1. Lu2Mg4TiAs2O14 in C2/m: ML-r²SCAN refr. index 1.98
2. monoclinic Ge12As10P5IrRu2 in P21/m: ML-r2SCAN, of the electrons alone, at long wavelengths refr. index 4.01
3. YAuF6 in Cmme: ML-HSE06 refr. index 1.560
4. rhombohedral BiF3 (bismuth fluoride) in R-3c: ML-HSE06 refr. index 1.68